Values estimated by a neural network for possibly hypothetical materials (not first-principles results)

At the ML-DFT (r2SCAN) level, CrMnRh4Cu2 (Cmcm) shows a volume scaling exponent of the magnetic moment of 1.00.